Machine-learning estimates, not calculations

## GaN, native Ga interstitial neighboring C replacing Ga
ML-estimated HSE06 results
binding energy (positive if they attract) (C_Ga(+1) + Ga_i(+1) + 2 e⁻ → C_Ga–Ga_i(0)): 4.29 eV

## 4H-SiC [P6_3mc, No. 186], F replacing C neighboring B replacing Si
estimated HSE06 results
binding energy (positive if they attract) (B_Si(-1) + F_C(+2) → B_Si–F_C(+1)): 2.53 eV

## AlAs, Sn replacing Al neighboring S replacing As
estimated HSE06 results
binding energy (positive if they attract) (S_As(+1) + Sn_Al(+1) + 2 e⁻ → S_As–Sn_Al(0)): 0.57 eV

## monoclinic HfO2 [P2_1/c, No. 14], interstitial Ni neighboring interstitial Li
estimated HSE06 results
binding energy (positive if they attract) (between neutral defects): 0.63 eV